formula	space group	theory	mean LO phonon frequency ωLO [meV]
MgTi2O5	Cmcm	ML-r2SCAN	88.1
KCu₃Zr₂O₆	No. 12	ML-r2SCAN	54.5
C₁₀H₁₃O₁₁Pr	No. 2	ML-r2SCAN	51.4
Sr₂LaAgF₈	No. 139	ML-r2SCAN	44.6
Zn₂₄Te₂Se₇S₁₄O	No. 2	ML-r2SCAN	35.5
Sr₄OI₆	No. 186	ML-r2SCAN+rVV10 and r2SCAN	21.7
CaY2O4	P21/c	ML-r2SCAN	63.8
GeTa₂O₆	No. 9	ML-r2SCAN	77.1
Y₃Al₁₁NiO₂₂	No. 28	ML-r2SCAN	71.7
wakefieldite (yttrium orthovanadate)	-	ML-r2SCAN	65.5
lanthanum oxyfluoride	No. 61	ML-r2SCAN	58.9
Be3InAgHgTe6	P-1	ML-r2SCAN+rVV10 and r2SCAN	20.8
zinc nitride fluoride	No. 33	ML-r2SCAN	35.2
K₂Nb₄O₁₁	No. 9	ML-r2SCAN	75.2
dysprosium oxide	No. 167	ML-r2SCAN	70.5
ordered Mg₀.₇₅Zn₀.₂₅Te	No. 115	ML-r2SCAN+rVV10 and r2SCAN	31.8